Within ML-r2SCAN, Y and H on each other's sites in Y(OH)S (Pnma) (charge: 0) is found to have an E_f (close antisite pair) of 4.75 eV.
SrZr4(PO4)6 (R-3) was studied in ML-r2SCAN, where its effective mass of electrons equals 13.0 m_0.